Output of a DFT surrogate for known or invented materials

Compound & Space group & Functional & Absorptive part of the interband relative permittivity at 3 eV \\
\hline
tetragonal CuGeOS & P4/nmm & ML-r2SCAN+rVV10 & 3.1 \\